## Y2Mn2Ni15 in P63/mcm
ML-DFT (r2SCAN) results
formation energy: -0.2 eV atom⁻¹

## Cs2CdZn4As4(110) surface in Cmcm, no. 63
ML-DFT (r2SCAN) results
E_surf: 0.4 J/m^2

## AlHfO2(BO3) in R3
ML-DFT (r2SCAN) results
ε(0): 10

## BiMnF6(021) surface in P21/c, no. 14
ML-r2SCAN+U results
E_surf: 0.3 J/m^2